Machine-learning estimates, not calculations

With ML-r²SCAN, we obtain for Hf diffusing interstitially in wurtzite AlN in P63mc (neutral) a migration barrier of 1.85 eV.
Calculations on Re(Si)-Mg(Si) in 4H-SiC in P63mc with surrogate HSE06 yield a binding energy (positive if they attract) (Mg_Si(-1) + Re_Si(+2) → Mg_Si–Re_Si(+1)) of 1.95 eV.
With ML-HSE06, we obtain for a vacancy of Ga next to interstitial K in zinc-blende GaAs in F-43m a binding energy (positive if they attract) (between neutral defects) of 1.84 eV.
With ML-estimated HSE06, we obtain for Ge(Mg)-Ga(Mg) in magnesium oxide MgO in Fm-3m a binding energy (positive if they attract) (Ga_Mg(-1) + Ge_Mg(-2) → Ga_Mg–Ge_Mg(-3)) of 0.24 eV.
With ML-HSE06, we obtain for B(Ge)-Al(Si) in zinc blende Si0.5Ge0.5 in F-43m (ordered arrangement of the alloy atoms) a binding energy (positive if they attract) (Al_Si(-1) + B_Ge(-1) → Al_Si–B_Ge(-2)) of -0.31 eV.
With ML-estimated r²SCAN, we obtain for Cr diffusing interstitially in bulk 2H-WSe2 in P63/mmc (+2 charge state) a migration barrier of 1.1 eV.
Calculations on diffusion of O-site Cl via O vacancies in hexagonal La2O3 in P-3m1 (+3 charge state) with surrogate HSE06 yield a migration barrier of 1.31 eV.
With surrogate HSE06, we obtain for Cu(i)-V(Si) in α-quartz SiO2 in P3221 (remark: shallow levels aren't counted) a transition level below conduction band (+1/0) of 5.21 eV.
Calculations on Ni(i)-Si(Zn) in zincite (ZnO) with ML-predicted HSE06 yield a binding energy (positive if they attract) (between neutral defects) of -0.08 eV.
With surrogate HSE06, we obtain for a pair made of vanadium in an interstitial position and Na in an interstitial position in argutite (GeO2) a binding energy (positive if they attract) (Fermi level at the conduction band's bottom) of 0.6 eV.
With surrogate HSE06, we obtain for Ba on C's site next to Sn on C's site in C in Fd-3m (remark: shallow levels aren't counted) a transition level above valence band (0/-1) of 4.24 eV.
Calculations on Co(i)-C(i) in hafnon (HfSiO4) with estimated HSE06 (remark: shallow levels aren't counted) yield a transition level above valence band (+2/+1) of 2.85 eV.